Estimated by a model fitted to DFT

estimated r²SCAN+rVV10 gives NdOBr(001) [P4/nmm]/Ca$_4$P$_2$O(001) [I4/mmm] an ideal work of separation (W$_{sep}$) of 0.28 J m-2.
estimated r²SCAN+rVV10 predicts that Co$_2$Al$_9$(011) [P2$_1$/c]/6H SiC(0001)B (remark: this method failed a lab check: work of separation) has an ideal work of separation (W$_{sep}$) of 3.51 J m-2.
estimated r²SCAN+rVV10 predicts that Pt(111) [Fm-3m]/Rh$_2$P(110) [Fm-3m] has an ideal work of separation (W$_{sep}$) of 3.4 J m-2.
estimated r²SCAN+rVV10 predicts that ScAl$_3$(111) [Pm-3m]/YZn(110) [Pm-3m] has an ideal work of separation (W$_{sep}$) of 2.38 J m-2.
estimated r²SCAN+rVV10 predicts that Hf$_3$Al$_3$C$_5$(0001) [P6$_3$/mmc]/BaO(100) [Fm-3m] (remark: this method failed a lab check: work of separation) has an ideal work of separation (W$_{sep}$) of 1.18 J m-2.
estimated r²SCAN+rVV10 gives I-43m Ca4Al6O13(100) on R-3 Ba2BiSbO6(01-12) an ideal work of separation (W$_{sep}$) of 1.12 J m-2.
estimated r²SCAN+rVV10 gives MgSe(100) [Fm-3m]/SiO$_2$(001) [I-42d] an ideal work of separation (W$_{sep}$) of 1.15 J m-2.
estimated r²SCAN+rVV10 gives Ga(010) on Y-ended YB2(11−21) (aluminium diboride structure) (remark: this method has passed no lab check, and failed one on pairs that react) a separation work of 2.22 J m-2.
estimated r²SCAN+rVV10 predicts that Ti$_3$SiC$_2$(0001) [P6$_3$/mmc]/CaMg$_2$Sb$_2$(0001) [P-3m1] (remark: this method failed a lab check: work of separation) has an ideal work of separation (W$_{sep}$) of 2.21 J m-2.
estimated r²SCAN+rVV10 predicts that Bi(0001) [R-3m]/YCuS$_2$(001) [Pnma] (remark: this method failed a lab check: work of separation) has an ideal work of separation (W$_{sep}$) of 0.38 J m-2.
estimated r²SCAN+rVV10 predicts that Pm-3m CsCl(110) on Fm-3m Mg2Sn(110) has an ideal work of separation (W$_{sep}$) of 0.4 J m-2.
estimated r²SCAN+rVV10 gives RbLaSe$_2$(10-14) [R-3m]/AlPO$_4$(0001) [P3$_1$21] an ideal work of separation (W$_{sep}$) of 1.23 J m-2.
estimated r²SCAN+rVV10 gives Ru$_7$B$_3$(11-20) [P6$_3$mc]/Ru$_2$Si(010) [Pnma] an ideal work of separation (W$_{sep}$) of 4.86 J m-2.
estimated r²SCAN+rVV10 predicts that Ru(10-11) [P6$_3$/mmc]/V$_2$AlC(0001) [P6$_3$/mmc] has an ideal work of separation (W$_{sep}$) of 6.33 J m-2.
estimated r²SCAN+rVV10 predicts that CsCuO(110) [Cmcm]/TeO$_3$(10-11) [R-3c] has an ideal work of separation (W$_{sep}$) of 0.98 J m-2.
estimated r²SCAN+rVV10 predicts that TaSi$_2$(0001) [P6$_4$22]/Co$_2$MnGe(111) [Fm-3m] has an ideal work of separation (W$_{sep}$) of 4.73 J m-2.
estimated r²SCAN+rVV10 gives TiAl(001) [P4/mmm]/AuSn(10-10) [P6$_3$/mmc] an ideal work of separation (W$_{sep}$) of 3.29 J m-2.
estimated r²SCAN+rVV10 gives Rh(100) [Fm-3m]/TiB$_2$(0001) [P6/mmm] an ideal work of separation (W$_{sep}$) of 7.07 J m-2.
estimated r²SCAN+rVV10 gives Lu(0001) [P6$_3$/mmc]/MgF$_2$(100) [P4$_2$/mnm] (remark: this method failed a lab check: work of separation) an ideal work of separation (W$_{sep}$) of 1.17 J m-2.
estimated r²SCAN+rVV10 predicts that P63/mmc Cd(0001) on F-43m BN(110) (remark: this method failed a lab check: work of separation) has an ideal work of separation (W$_{sep}$) of 0.45 J m-2.
estimated r²SCAN+rVV10 gives YPd$_3$(111) [Pm-3m]/MgO(100) [Fm-3m] (remark: this method failed a lab check: work of separation) an ideal work of separation (W$_{sep}$) of 1.07 J m-2.
estimated r²SCAN+rVV10 predicts that La$_2$O$_2$S(0001) [P-3m1]/SrZn$_2$As$_2$(0001) [P-3m1] has an ideal work of separation (W$_{sep}$) of 1.7 J m-2.
estimated r²SCAN+rVV10 predicts that Hf$_2$Ge(112) [I4/mcm]/HfTe$_2$(0001) [P-3m1] has an ideal work of separation (W$_{sep}$) of 1.2 J m-2.
estimated r²SCAN+rVV10 gives Pt(001) on Ta$_2$O$_5$(110) (B-type pentoxide structure) (remark: this method failed a lab check: a work of adhesion's change between two substrates) a separation work of 1.2 J m-2.
estimated r²SCAN+rVV10 predicts that ZnS(100) [F-43m]/AlP(110) [F-43m] has an ideal work of separation (W$_{sep}$) of 1.3 J m-2.
estimated r²SCAN+rVV10 predicts that Co$_2$FeAl(111) [Fm-3m]/ZnS(111)A [F-43m] (remark: this method failed a lab check: work of separation) has an ideal work of separation (W$_{sep}$) of 2.34 J m-2.
estimated r²SCAN+rVV10 predicts that TiAl(110) [P4/mmm]/NaInSe$_2$(10-14) [R-3m] (remark: this method failed a lab check: work of separation) has an ideal work of separation (W$_{sep}$) of 1.55 J m-2.
estimated r²SCAN+rVV10 gives C(0001) [P6$_3$/mmc]/TaB(001) [Cmcm] an ideal work of separation (W$_{sep}$) of 1.11 J m-2.
estimated r²SCAN+rVV10 gives ZrSi(111) [Cmcm]/W(110) [Im-3m] an ideal work of separation (W$_{sep}$) of 4.28 J m-2.
estimated r²SCAN+rVV10 predicts that I4/mmm Gd2BiO2(101) on Fm-3m Li2Se(111) (remark: this method failed a lab check: work of separation) has an ideal work of separation (W$_{sep}$) of 0.6 J m-2.
estimated r²SCAN+rVV10 predicts that Ir(001) on B-ended MoB$_2$(0001) (rhombohedral MoB$_2$ structure) (remark: this method has passed no lab check, and failed one on pairs that react) has a separation work of 4.98 J m-2.
estimated r²SCAN+rVV10 gives ZnS(110) [F-43m]/NaInSe$_2$(10-14) [R-3m] an ideal work of separation (W$_{sep}$) of 0.58 J m-2.